Output of a DFT surrogate for real and hypothetical materials (not simulated directly)

We ran ML-r2SCAN+rVV10 on monoclinic AcKMgTe3 (P21/m, no. 11) and found that its estimated smallest same-k valence-to-conduction gap with SOC is 1.93 eV.